Estimates for ideal, clean interfaces

P4/nmm InBi(102) on P42/mnm GeO2(110)
functional: surrogate r2SCAN+rVV10
remark: this method failed a lab check: work of separation
work of separation: 0.6 J/m²